ML estimates for known or invented materials:

Calculations on Mg$_{3}$MnS$_{4}$ in P2/c, No. 13 with ML-r2SCAN and r2SCAN+rVV10 yield a high-frequency dielectric constant of 5.5.